Machine-learning estimates, not calculations

formula, functional, remark, result
hexagonal Ti(0001)/cubic FeNi3(111), estimated r²SCAN+rVV10, -, work of separation per unit area 5.42 J m-2
tetragonal Mo3B2(100)/cubic RhSi(110), estimated r²SCAN+rVV10, -, work of separation per unit area 4.32 J m-2
I41/a SrWO4(101) on R-3m CsICl2(01-12), estimated r²SCAN+rVV10, -, work of separation per unit area 0.3 J m-2
hexagonal SrAg5(0001)/L12 ScRh3(111), estimated r²SCAN+rVV10, -, work of separation per unit area 2.77 J m-2
tetragonal YPO4(110)/orthorhombic Ca2SnO4(010), estimated r²SCAN+rVV10, -, work of separation per unit area 0.96 J m-2
hexagonal YCu5(10-10)/hexagonal MoS2(0001), estimated r²SCAN+rVV10, this method failed a lab check: work of separation, work of separation per unit area 1.42 J m-2
Fd-3m Si(100) on F-43m NbRuSb(100), estimated r²SCAN+rVV10, -, work of separation per unit area 2.48 J m-2
orthorhombic Ni2Ge(100)/CsCl-type LiTl(100), estimated r²SCAN+rVV10, -, work of separation per unit area 1.98 J m-2
C15 YRh2(100)/tetragonal Sr4P2O(001), estimated r²SCAN+rVV10, this method failed a lab check: work of separation, work of separation per unit area 1.84 J m-2
R-3m Pt2Te3(0001) on I4/mmm Pt2Si(101), estimated r²SCAN+rVV10, -, work of separation per unit area 1.62 J m-2
cubic LaSb(100)/tetragonal VNi3(001), estimated r²SCAN+rVV10, -, work of separation per unit area 2.37 J m-2
trigonal NiTe2(0001)/cubic Rb2O(110), estimated r²SCAN+rVV10, this method failed a lab check: work of separation, work of separation per unit area 0.57 J m-2
cubic NbC(100)/orthorhombic Ca2Si(001), estimated r²SCAN+rVV10, this method failed a lab check: work of separation, work of separation per unit area 1.16 J m-2
marcasite-type CuSe2(010)/monoclinic MoO2(10-1), estimated r²SCAN+rVV10, -, work of separation per unit area 0.87 J m-2
B2 YAg(111)/orthorhombic BaSi2O5(100), estimated r²SCAN+rVV10, this method failed a lab check: work of separation, work of separation per unit area 1.1 J m-2
Pm-3m Ti3InN(100) on I-42d CdSnP2(110), estimated r²SCAN+rVV10, this method failed a lab check: work of separation, work of separation per unit area 2.63 J m-2
orthorhombic Ba3P4(110)/cubic InAs(100), estimated r²SCAN+rVV10, -, work of separation per unit area 0.99 J m-2
orthorhombic Al4CO4(010)/rutile CoF2(101), estimated r²SCAN+rVV10, -, work of separation per unit area 1.98 J m-2
Na2O(111) (antifluorite type)/Al3Sc(111) interface, estimated r²SCAN+rVV10, this method failed a lab check: a work of adhesion's change between two substrates, interface separation energy 0.45 J m-2
cubic Nb3Pt(110)/rhombohedral Ba3Nb2O8(0001), estimated r²SCAN+rVV10, this method failed a lab check: work of separation, work of separation per unit area 1.27 J m-2
Pnma BaCO3(100) on P63mc BeO(10-10), estimated r²SCAN+rVV10, -, work of separation per unit area 1.08 J m-2
Pm-3m YPt3(110) on Fd-3m ZnAl2O4(110), estimated r²SCAN+rVV10, this method failed a lab check: work of separation, work of separation per unit area 1.97 J m-2
P63/mmc Sr(10-10) on Im-3m Na(110), estimated r²SCAN+rVV10, -, work of separation per unit area 0.54 J m-2
cubic Ir(111)/hexagonal CdSe(11-20), estimated r²SCAN+rVV10, this method failed a lab check: work of separation, work of separation per unit area 1.55 J m-2
Ti5Si3(10−10) (Mn5Si3 type)/Ce(111) interface, estimated r²SCAN+rVV10, "this method has passed no lab check, and failed one on pairs that react", interface separation energy 2.77 J m-2
I41/a BaWO4(101) on Pc Ag2ZnSiO4(010), estimated r²SCAN+rVV10, -, work of separation per unit area 0.84 J m-2
ZrSi2-type HfGe2(010)/L10 NbIr(100), estimated r²SCAN+rVV10, -, work of separation per unit area 4.5 J m-2
cubic Ca(110)/monoclinic Sr2B2O5(100), estimated r²SCAN+rVV10, this method failed a lab check: work of separation, work of separation per unit area 0.75 J m-2
cubic LaPt2(111)/orthorhombic BaBr2(001), estimated r²SCAN+rVV10, this method failed a lab check: work of separation, work of separation per unit area 0.81 J m-2
cubic LaRu2(111)/α-Pt2Si(101), estimated r²SCAN+rVV10, -, work of separation per unit area 2.85 J m-2
monoclinic Nb2O5(100)/trigonal CaMg2Sb2(10-11), estimated r²SCAN+rVV10, -, work of separation per unit area 0.92 J m-2
P42/mnm TaO2(100) on P43212 ZnP2(001), estimated r²SCAN+rVV10, this method failed a lab check: work of separation, work of separation per unit area 0.84 J m-2